Calculated results with some random noise added

| Formula | Symmetry | Case | Functional | Remark | Result |
|---|---|---|---|---|---|
| hexagonal La2O3 | P-3m1 | La monovacancy and the O vacancy on neighbouring sites | approximate HSE06 | v_La–v_O(-5) may not be converged | -3/-5 level below the conduction band minimum -0.04 eV |
| α-quartz SiO2 | - | Sn occupying one Si site and Zr at a site normally held by Si side by side | approximate HSE06 | - | charge transition level (+1/0) below the conduction band minimum 7.35 eV |